Output of a DFT surrogate:

Crystal	Symmetry	Functional	Remark	Result
ScHf3Mn8	#160	ML-r²SCAN	-	estimated band gap 0.00 eV
Hf(0001) on In2O3(110) (bixbyite structure)	-	ML-r2SCAN+rVV10 with HSE06 band edges	-	electron barrier -0.54 eV
I4/mmm In(001) on P63/mmc K3Bi(0001)	-	ML-r2SCAN+rVV10 with HSE06 band edges	this method failed a lab check	electron barrier -0.28 eV
MgZnGeO4	#148	ML-r²SCAN	-	formation energy -2.14 eV/atom
C14H15N5O	#166	ML-r2SCAN+rVV10	-	hole mass 7.8 m_e
Zr2Pd on 4H-SiC(0001)	-	ML-r2SCAN with HSE06 band edges	this method failed a lab check	electron barrier 1.12 eV
SrCd(SO4)(OH)2	C2/c	ML-HSE06	-	electronic permittivity 2.71
amorphous Si0.44Y0.38Ta0.18Ox	-	ML-r²SCAN	a learned potential made the glass	formation energy -3.26 eV/atom